Approximate values: calculated results with some random noise added.

The approximate DFT-r2SCAN value of the E_seg (relative to bulk GaAs) for substitutional Cd on the Ga or In site at the In0.25Ga0.75As/GaAs(001) heterointerface (sheet concentration of 1.56×10¹⁴ atoms/cm²) is -0.2 eV.
At the approximate DFT-HSE06 level, the solute segregation energy ΔE_seg referenced to a bulk-like site in Ge for H in an interfacial interstitial site of the GaAs/Ge(001) heterostructure (sheet concentration of 1.55×10¹⁴ atoms/cm²) (remark: another sort of site lies lower) is about -0.20 eV.
With exchange and correlation described by approximate DFT-r2SCAN, the E_seg (relative to bulk Si0.5Ge0.5) for Be in place of Ge or Si at the interface of Si0.5Ge0.5 on Si(111) (0.65×10¹⁴ per cm²) (remark: the alloy is an ordered stand-in) is about 0.2 eV.
In the approximate DFT-r2SCAN description of lead substituted for germanium or silicon at the interface of Si0.75Ge0.25 grown on Si(110) (sheet concentration of 1.19×10¹⁴ atoms/cm²) (remark: the alloy is an ordered stand-in), the solute segregation energy ΔE_seg referenced to a bulk-like site in Si is -0.05 eV.
The predicted solute segregation energy ΔE_seg referenced to a bulk-like site in Si for beryllium substituted for germanium or silicon at the interface of Si0.5Ge0.5 grown on Si(001) (sheet concentration of 0.84×10¹⁴ atoms/cm²) (remark: the alloy is an ordered stand-in), using approximate DFT-r2SCAN, is -0.56 eV.
Evaluating the E_seg (relative to bulk In0.5Al0.5P) for the hydrogen interstitial at the interface between In0.5Al0.5P and the In0.5Ga0.5P(001) substrate (sheet concentration of 1.55×10¹⁴ atoms/cm²) with approximate DFT-r2SCAN gives about 0.01 eV.
Result for O in place of As or P at the interface of In0.5Ga0.5As on InP(001) (0.72×10¹⁴ per cm²), approximate DFT-r2SCAN level, E_seg (relative to bulk In0.5Ga0.5As): -0.14 eV.
Question: For the Si0.5Ge0.5/Ge(001) heterojunction with an interfacial Ge or Si atom replaced by Te (sheet concentration of 0.78×10¹⁴ atoms/cm²) (remark: the alloy is an ordered stand-in), what is the solute segregation energy ΔE_seg referenced to a bulk-like site in Ge in approximate DFT-r2SCAN? Answer: about -0.2 eV.
The value we adopt for the approximate DFT-HSE06 E_seg (relative to bulk AlN) of substitutional Zn on the Al or Ga site at the AlN/GaN(0001) heterointerface (sheet concentration of 2.85×10¹⁴ atoms/cm²) is about -0.18 eV.
Approximate DFT-r2SCAN puts the E_seg (relative to bulk Si0.5Ge0.5) for aluminum substituted for germanium or silicon at the interface of Si0.5Ge0.5 grown on Si(111) (sheet concentration of 0.65×10¹⁴ atoms/cm²) (remark: the alloy is an ordered stand-in) at about 0.1 eV.
With exchange and correlation described by approximate DFT-r2SCAN, the E_seg (relative to bulk Si0.75Ge0.25) for beryllium substituted for germanium or silicon at the interface of Si0.75Ge0.25 grown on Si(110) (sheet concentration of 1.19×10¹⁴ atoms/cm²) (remark: the alloy is an ordered stand-in) is 0.1 eV.
This section concerns arsenic substituted for nitrogen at the interface of Al0.25Ga0.75N grown on GaN(0001) (sheet concentration of 0.71×10¹⁴ atoms/cm²), whose E_seg (relative to bulk Al0.25Ga0.75N) in approximate DFT-r2SCAN is about -0.32 eV.
Here the solute segregation energy ΔE_seg referenced to a bulk-like site in Si for Cu in an interfacial interstitial site of the Si0.75Ge0.25/Si(110) heterostructure (sheet concentration of 0.6×10¹⁴ atoms/cm²) (remark: the alloy is an ordered stand-in) is given by approximate DFT-r2SCAN as about 0.0 eV.
For substitutional Mg on the Al or Ga site at the Al0.25Ga0.75As/GaAs(001) heterointerface (sheet concentration of 1.56×10¹⁴ atoms/cm²), approximate DFT-r2SCAN gives the E_seg (relative to bulk GaAs) as -0.06 eV.
Q: What is the approximate DFT-r2SCAN E_seg (relative to bulk GaAs) for phosphorus substituted for arsenic at the interface of AlAs grown on GaAs(001) (sheet concentration of 0.78×10¹⁴ atoms/cm²)? A: -0.05 eV.
For the E_seg (relative to bulk Si0.5Ge0.5) for indium substituted for germanium or silicon at the interface of Si0.5Ge0.5 grown on Si(110) (sheet concentration of 0.6×10¹⁴ atoms/cm²) (remark: the alloy is an ordered stand-in), the approximate DFT-r2SCAN value is about 0.01 eV.
The approximate DFT-HSE06 data give the solute segregation energy ΔE_seg referenced to a bulk-like site in Si for Li in an interfacial interstitial site of the Si0.75Ge0.25/Si(001) heterostructure (sheet concentration of 1.69×10¹⁴ atoms/cm²) (remark: the alloy is an ordered stand-in) as about 0.0 eV.
The table lists the approximate DFT-r2SCAN solute segregation energy ΔE_seg referenced to a bulk-like site in Si for Zn in place of Ge or Si at the interface of Si0.5Ge0.5 on Si(001) (0.84×10¹⁴ per cm²) (remark: the alloy is an ordered stand-in) as -0.39 eV.
